ML estimates for real and hypothetical materials (not simulated directly)

KSmS2(10-14) (R-3m) grown on CuGaSe2(101) (I-42d)
functional: ML-r²SCAN+rVV10
remark: this method failed a lab check
interfacial work of separation: 0.5 J/m2

SnO2-Al2O3-SiO2-ZnO glass (molar ratio 44.4:17:22.2:16.4)
functional: ML-r²SCAN+rVV10
remark: a learned potential made the glass
ρ: 4.8 g cm⁻³

LaFeZn11(11-2) slab (C2/m)
functional: ML-r2SCAN meta-GGA
vacuum work function: 3.9 eV

SiO2-Al2O3-La2O3-Y2O3 glass (molar ratio 65.8:16.1:15.4:2.7)
functional: ML-HSE06 hybrid DFT
remark: a learned potential made the glass
predicted band gap including tail states: 5.7 eV

junction between In0.0625Al0.5Ga0.4375As and In0.375Al0.25Ga0.375P0.75Sb0.25, pseudomorphic on InP(001)
functional: ML-HSE06 + SOC
remark: this method failed a lab check
barrier height for holes going from In0.0625Al0.5Ga0.4375As to In0.375Al0.25Ga0.375P0.75Sb0.25: -0.1 eV

Te41Ge34Se17Ga8 glass
functional: an ML model of a learned potential
ρ: 5.1 g cm⁻³

CuIn3P2Te2 (P-4m2), chromium dopant on a copper site
functional: ML-r²SCAN+rVV10 with HSE06 band edges
remark: further charges may be stable
charge-state transition level (0/+) referenced to the VBM: 0.5 eV

SrSb2B4O12 (C2/c), (111) surface
functional: ML-r2SCAN meta-GGA
ionization potential (IP): 6.8 eV